Surrogate-model predictions

Fm-3m Al(110) on Pm-3m ThTe(100)
functional: ML-r²SCAN+rVV10
ideal work of separation (W_sep): 2.67 J m-2

hexagonal rhenium(10-10) on a cubic cadmium fluoride (110) substrate
functional: ML-r²SCAN+rVV10
remark: this method failed a lab check: work of separation
ideal work of separation (W_sep): 1.64 J m-2

Fm-3m YP(100) on I-42d MgGeP2(110)
functional: ML-r²SCAN+rVV10
remark: this method failed a lab check: work of separation
ideal work of separation (W_sep): 0.94 J m-2

A15 Nb3Te(110) on a hexagonal niobium nitride (10-10) substrate
functional: ML-r²SCAN+rVV10
ideal work of separation (W_sep): 3.71 J m-2

hexagonal beryllium oxide (11-20) on an orthorhombic germanium difluoride (011) substrate
functional: ML-r²SCAN+rVV10
ideal work of separation (W_sep): 0.79 J m-2

B2 NdCd(110) on a tetragonal Zr5Te4(100) substrate
functional: ML-r²SCAN+rVV10
ideal work of separation (W_sep): 1.26 J m-2

cubic zirconium nitride (100) on a triclinic Nb2Se9(001) substrate
functional: ML-r²SCAN+rVV10
remark: this method failed a lab check: work of separation
ideal work of separation (W_sep): 1.2 J m-2

Fd-3m CoCr2O4(110) on I4/mcm SrS2(112)
functional: ML-r²SCAN+rVV10
ideal work of separation (W_sep): 1.39 J m-2

Hf(0001) on Sr-ended SrHfO3(101) (orthorhombic perovskite structure)
functional: ML-r²SCAN+rVV10
remark: this method failed a lab check: a work of adhesion's change between two substrates
separation work: 1.4 J m-2

cubic MgAg(110) on a cubic strontium titanate (110) substrate
functional: ML-r²SCAN+rVV10
remark: this method failed a lab check: work of separation
ideal work of separation (W_sep): 1.22 J m-2

cubic hafnium carbide (100) on an orthorhombic hafnium monosilicide (001) substrate
functional: ML-r²SCAN+rVV10
ideal work of separation (W_sep): 2.4 J m-2

MgCu2-type ScNi2(111) on a tetragonal zirconium silicon sulfide (001) substrate
functional: ML-r²SCAN+rVV10
ideal work of separation (W_sep): 2 J m-2

pyroxene-type BiGaO3(001) on a cubic germanium(110) substrate
functional: ML-r²SCAN+rVV10
ideal work of separation (W_sep): 1.18 J m-2

orthorhombic niobium monoboride (010) on an orthorhombic lanthanum scandate (100) substrate
functional: ML-r²SCAN+rVV10
remark: this method failed a lab check: work of separation
ideal work of separation (W_sep): 2.44 J m-2

P4/nmm CaHCl(001) on F-43m ZnTe(100)
functional: ML-r²SCAN+rVV10
ideal work of separation (W_sep): 0.17 J m-2

Pm-3n V3Sn(100) on P21/m TiS3(001)
functional: ML-r²SCAN+rVV10
remark: this method failed a lab check: work of separation
ideal work of separation (W_sep): 2.55 J m-2